Estimates, from a fitted model

Worth remembering: Rb2NaNdF6 has an ML-estimated formation enthalpy of -3.57 eV/atom.
ML-estimated volume per atom V₀ of Cr3Ni5 at 300 K: 11.59 Å³ per atom
Lab notebook, p. 12: Al2FeS4, ML-estimated band gap = 1.0 eV
For K0.97Rb0.03ReO4: ML-estimated fundamental band gap ≈ 4.3 electronvolts
Just to confirm, the room-temperature ML-estimated optical refractive index of CeInS3 is 2.7.
Assume the ML-estimated E_g of CsIn(SiSe3)2 is 2.7 electron volts.
One useful number: CdAs1.44P0.56Ge has an ML-estimated total thermal conductivity of 3.1 W/(m K).
As a reference point, K3O4 has an ML-estimated energy gap of 1.28 electron volts.